Surrogate-model predictions

| Compound | Symmetry | System | Theory | Binding energy with pair and constituents neutral [eV] |
|---|---|---|---|---|
| InGaZnO4 | P2/m | single Sb atom replacing Zn as a nearest neighbour of the Ag-on-Ga substitution, an ordered alloy | estimated HSE06 | 4.2 |